| formula | space group | case | functional | remark | result |
|---|---|---|---|---|---|
| Na4Tl3InO8 | R-3m | - | ML-DFT (r2SCAN) | - | static k value 14.0 |
| Re3Ru on top of a-HfO2, with 4.5 O/nm² at the interface | - | - | ML-DFT (r2SCAN) | a learned potential made the glass | W_sep (unrelaxed) 2.56 J m⁻² |
| Pt(111) on BN(110) (zinc blende structure) | - | - | ML-r²SCAN+rVV10 with HSE06 band edges | - | Φ_Bn 3.25 eV |
| Zr6CNO2 | P4/nmm | (102) surface | ML-DFT (r2SCAN) | - | surface formation energy 1.87 J m⁻² |
| Y8AsP3Se4 | R-3m | - | ML-r²SCAN+rVV10 | - | B_0 87 GPa |
| IrRu2V | Fm-3m | (111) surface plane | ML-r²SCAN+rVV10 | - | surface formation energy 3.11 J m⁻² |
| CaCuF5 | C2/c | neutral Cu vacancy, Cu-rich | ML-r²SCAN+U | - | formation energy E_f 8.34 eV |
| amorphous Y15.6Si14.3Sr13.5O38.5N18.1 | - | - | an ML model of a learned potential | - | mass per unit volume 4.24 g cm⁻³ |